Surrogate-model predictions

Compound	Space group	Case	Functional	Remark	Result
cubic diamond (C)	-	Ag(C)-Sr(C) complex	surrogate HSE06	shallow levels aren't counted	trap level E_t − E_v (2-/3-) 4.87 eV
o-HfO2	Pca2_1	W(Hf)-H(i) complex	ML-HSE06	shallow levels aren't counted	trap level E_t − E_v (5-/7-) 5.92 eV
wurtzite AlN	P6_3mc	N(i)-Na(i) complex	ML-predicted HSE06	shallow levels aren't counted	trap level E_t − E_v (+/0) 1.95 eV
beta-Ga2O3	C2/m	Mo on Ga's site next to Mo on Ga's site	ML-HSE06	shallow levels aren't counted	trap level E_t − E_v (3+/2+) 1.71 eV
diamond cubic Si	Fd-3m	Te on Si's site next to interstitial Cu	ML-predicted HSE06	shallow levels aren't counted	trap level E_t − E_v (3+/2+) 0.15 eV
θ-Al2O3	C2/m	B(Al)-Li(Al) complex	surrogate HSE06	shallow levels aren't counted	trap level E_t − E_v (-/2-) 1.99 eV